Estimates, from a fitted model

# ML-estimated mean atomic volume [Å³/atom]; ML-estimated melting point [K]
K₂GePbS₄ is 27 1064
Er₄Ge₃S₆O₆ is 17.6 1526
SmV₂ClO₉ is 14.7 986
HoSi₂Ir₃ is 15.6 2349
Ba₆Ag₂Ta₂Ru₂O₁₇ is 14.3 1704
Y₄Ge₂S₃O₇ [I4₁/amd] is 15.1 1839
GaMgCBr₄O [P1̄] is 28 618
V₃FePb₃H₄O₁₄ is 12.6 932
Y₃Al₃Fe₂O₁₂ is 11.1 1973
TaCrGe is 14.7 1881
Al₂Hf₂O₇ [P2₁/c] is 10.5 2243
Ca₂Ga₂GeH₂O₈ [I4̄] is 12.2 1354
Cs₃Mo₂H₉ is 18.5 661
Ag₂Ge is 17.4 824
PbCrBiO₄ [Pnma] is 14.6 1415
Ba₆CdGa₂S₈I₄ is 31 1352